At the ML-r2SCAN+rVV10 level, a-Ga20P7Te73 (remark: a learned potential made the glass) shows a Young's modulus of 22.5 GPa.
At the ML-r2SCAN+rVV10 level, amorphous Si46Hf39Zr15 oxide (remark: a learned potential made the glass) shows a Young's modulus of 94 GPa.
According to ML-r2SCAN+rVV10, a-Si5B6C89 (ρ = 2.672 g/cm³) (remark: a learned potential made the glass) has a Young's modulus of 391 GPa.
According to ML-r2SCAN+rVV10, amorphous 93SiO2·7Nb2O5 (remark: a learned potential made the glass) has a Young's modulus of 62 GPa.
At the ML-r2SCAN+rVV10 level, amorphous 88.3SnO2·10.6Al2O3·1.1In2O3 (remark: a learned potential made the glass) shows a Young's modulus of 137 GPa.
According to ML-r2SCAN+rVV10, a-Fe25Sb32S43 (remark: a learned potential made the glass) has a Young's modulus of 39.2 GPa.
At the ML-r2SCAN+rVV10 level, amorphous 59WO3·21SnO2·20TiO2 (remark: a learned potential made the glass) shows a Young's modulus of 52.3 GPa.
According to ML-r2SCAN+rVV10, a-La0.52Hf0.48O0.696N0.696 (remark: a learned potential made the glass) has a Young's modulus of 98 GPa.
According to ML-r²SCAN, Ni39Al37Mo14B10 metallic glass (remark: a learned potential made the glass; the modulus is about 15% above a fully relaxed glass's) has a Young's modulus of 147 GPa.
According to ML-r2SCAN+rVV10, amorphous Y81Ga19 oxide (remark: a learned potential made the glass) has a Young's modulus of 111 GPa.
At the ML-r2SCAN+rVV10 level, amorphous 50.6SnO2·34.5ZnO·10.3Ga2O3·4.6In2O3 (remark: a learned potential made the glass) shows a Young's modulus of 118 GPa.
At the ML-r2SCAN+rVV10 level, amorphous 76.9In2O3·8.3Al2O3·14.8SnO2 (remark: a learned potential made the glass) shows a Young's modulus of 112 GPa.